{"formula": "LiTaF6·3H2O", "sg": "P6_3mc, no. 186", "xc": "ML-HSE", "clamped-ion dielectric permittivity ε(∞)": 2.04}
{"formula": "AgMg2TlSe4", "sg": "I-42m", "xc": "ML-r2SCAN+rVV10", "average electron effective mass [m_0]": 0.157}
{"formula": "Sr3CaAl4Pd8(112)", "sg": "P-4m2, no. 115", "xc": "ML-r²SCAN", "surface energy γ [J/m²]": 0.93}
{"formula": "SrAuGe2", "sg": "Cmcm", "xc": "ML-r²SCAN", "bulk modulus [GPa]": 67}
{"formula": "Cu3Sn2O7(110)", "sg": "P1, no. 1", "case": "from the bulk band edges", "xc": "ML-r²SCAN", "E_vac − E_VBM [eV]": 6.10}
{"formula": "Na2PtSe2", "sg": "Cmc21", "case": "F on Se's site", "xc": "ML-r2SCAN with HSE06 band edges", "remark": "further charges may be stable", "transition level ε(+/0) measured from the VBM [eV]": 0.75}
{"formula": "K3OI", "sg": "Pm-3m", "xc": "ML-r²SCAN", "estimated Eg [eV]": 1.36}
{"formula": "CaV2(PO4)2", "sg": "C2/c, no. 15", "xc": "ML-r2SCAN+U", "effective mass (holes) [m_0]": 19.0}
{"formula": "La2Co3AuGe4", "sg": "P-4m2", "xc": "ML-HSE", "estimated Eg [eV]": 0.00}
{"formula": "Dy7Cu2Pd7Pt3Pb7", "sg": "P-62m, no. 189", "xc": "ML-r²SCAN", "remark": "4f levels left out", "estimated Eg [eV]": 0.00}
{"formula": "HfWSe4Cl2(001)", "sg": "C2, no. 5", "xc": "ML-r2SCAN+rVV10", "E_vac − E_VBM [eV]": 6.04}
{"formula": "Y2Sc2O(310)", "sg": "P4/mmm, no. 123", "xc": "ML-r2SCAN+rVV10", "surface energy γ [J/m²]": 1.35}